Estimated by a model fitted to DFT

HfZrO4 in Pc, Br on O's site next to Ta on Zr's site, an ordered alloy
functional: ML-estimated HSE06
remark: shallow levels aren't counted
energy of the -2/-3 transition below the conduction band bottom: 0.32 eV

zinc-blende ZnS, complex of an Ag atom occupying a Zn site and interstitial Li
functional: ML-predicted HSE06
remark: shallow levels aren't counted
transition level below conduction band (+1/0): 3.22 eV

zinc-blende SiC, first-neighbour pair formed by substitutional N on the C site and one Re atom in place of a host C atom
functional: estimated HSE06
remark: shallow levels aren't counted
energy of the +3/+2 transition below the conduction band bottom: 1.29 eV

rhombohedral LaAlO3, complex of Se replacing an O atom and interstitial Na
functional: ML-estimated HSE06
remark: shallow levels aren't counted
transition level below conduction band (+5/+3): 4.8 eV

diamond (carbon), interstitial vanadium complexed with boron on a lattice site
functional: estimated DFT-HSE06
remark: shallow levels aren't counted
(0/1+) defect level below the bottom of the conduction band: 2.06 eV

argutite (GeO2), C_O-Cl_i complex
functional: ML-predicted HSE06
remark: shallow levels aren't counted
E_C − ε(+5/+3): 2.82 eV

bixbyite Sc2O3, beryllium replacing a scandium atom paired with a phosphorus atom occupying an oxygen site
functional: ML-estimated HSE06
remark: shallow levels aren't counted
CBM-referenced depth of ε(+6/+4): 4.59 eV

cubic BN, Ni at a B site next to Y in place of one B atom
functional: estimated HSE06
remark: shallow levels aren't counted
transition level below conduction band (-2/-3): 0.3 eV

zinc-blende SiGe, H interstitial as a nearest neighbour of substitutional Ag on the Si site, an ordered alloy
functional: ML-HSE06
remark: shallow levels aren't counted
depth of the -1/-2 level below the CBM: 0.23 eV

wurtzite GaN, N vacancy beside In in place of one Ga atom
functional: ML-HSE06
remark: shallow levels aren't counted
distance of the +1/0 level below the conduction band: 0.3 eV

zinc-blende GaAs, complex of an extra Na atom between lattice sites and Cl at a site normally held by As at nearest-neighbour separation
functional: ML-predicted HSE06
remark: shallow levels aren't counted
+3/+1 level below the conduction band minimum: 0.78 eV

bixbyite Y2O3, complex of B at an Y site and a Na atom occupying an Y site
functional: ML-predicted HSE06
remark: shallow levels aren't counted
distance of the +1/0 level below the conduction band: 4.71 eV